formula  space group  theory  remark  highest zone-center phonon [cm-1]
RbPaO3  Pm-3m  ML-r²SCAN  without LO-TO splitting  410
MnIn2Se3S  P1  ML-r2SCAN+rVV10  without LO-TO splitting  301
AgO4Pu  Cmmm  ML-r²SCAN  without LO-TO splitting  705
SrGaInTe4  P4/nbm  ML-r2SCAN+rVV10  without LO-TO splitting  226
BaLa2Ti2Fe2O10  I41/acd  ML-r2SCAN+U  without LO-TO splitting  752
Ba7CaO24Ti8  P-1  ML-HSE06  without LO-TO splitting  838
sodium metaniobate  R3c  ML-HSE06  without LO-TO splitting  944
MnHf2O6  P42/mnm  ML-r2SCAN+U  without LO-TO splitting  802
AlMg2O6Ta  R3  ML-r2SCAN+U  without LO-TO splitting  816
LaTa3O9  P-3  ML-r²SCAN  without LO-TO splitting  908
pyroxene-type BiGaO3  -  ML-r²SCAN  without LO-TO splitting  746
Ba3GaS4Cl  Pnma  ML-r2SCAN+rVV10  without LO-TO splitting  394
MgRuY  P-62c  ML-r²SCAN  without LO-TO splitting  291
In6WO12  R-3  ML-r²SCAN  without LO-TO splitting  823
BCaNO  P21/c  ML-r²SCAN  without LO-TO splitting  1412
F2SSc2Se  P4mm  ML-r²SCAN  without LO-TO splitting  414
NiIn2Se4  P1  ML-r2SCAN+rVV10  without LO-TO splitting  246
CdSc2Te4  I-4  ML-r2SCAN+rVV10  without LO-TO splitting  244
VFeGaC  P-3m1  ML-r²SCAN  without LO-TO splitting  709
lithium vanadium disulfide  R-3m  ML-r²SCAN  without LO-TO splitting  376
Y9Si4Sb3Se11S6  P-1  ML-r2SCAN+rVV10  without LO-TO splitting  507
Al2Ca3Sb4  P21/c  ML-r²SCAN  without LO-TO splitting  327
MnSc2O4  Fd-3m  ML-PBEsol+U  without LO-TO splitting  616
SmMoO4Cl  C2/m  ML-r²SCAN  without LO-TO splitting  965